# Neural-network predictions for real and hypothetical materials

We ran ML-DFT-r2SCAN on SnScF₇ (P2₁/c) and found that its predicted band gap is 6.06 eV.

We ran ML-DFT-r2SCAN on ZnPt₅Sc₂ (Pbam) and found that its energy of formation is -1.13 eV per atom.

When amorphous Te₀.₃₄Se₀.₃₂Ge₀.₂₃Ga₀.₁₁ is calculated with ML-r²SCAN+rVV10 (remark: a learned potential made the glass), the Young's modulus is 22.7 GPa.

We ran ML-r²SCAN+rVV10 on rhombohedral Ga₂O₃ (011̄2) deposited on cubic CaO (100) (remark: this method failed a lab check) and found that its work of separation is 1.24 J/m².

We ran ML-r²SCAN with HSE06 band edges on Li on Mg's site in Ca2Mg3F10 (R-3m) (in the growth that favours it most) (remark: further charges may be stable) and found that its formation energy with Fermi level in mid gap is -1.27 eV.

When the Pt₃Sn (111)/corundum-structured Al₂O₃ (112̄0) interface is calculated with ML-r²SCAN+rVV10 with HSE06 band edges, the electron barrier is 3.69 eV.

When the interface of NaTaO₃ with CaHfₓTi₁₋ₓO₃ (x = 0.5), pseudomorphic on PbSnO₃(001) is calculated with an ML model of a dielectric-dependent hybrid + spin-orbit coupling (remark: this method failed a lab check), the hole barrier from the first layer into the second is 0.19 eV.

When PdCl₂ (2L) is calculated with ML-r²SCAN+rVV10 (remark: this method failed a lab check), the work of separation is 0.258 J/m².